Estimated by a model fitted to DFT

We ran estimated DFT (r2SCAN) on carbon hopping between interstitial positions in rutile SnO2 (charge state -2) and found that its migration barrier is 1.54 eV.
We ran ML-estimated DFT (r2SCAN) on V_Hf-mediated Cu_Hf diffusion in polar orthorhombic HfO2 (charge state -6) and found that its migration barrier is 2.28 eV.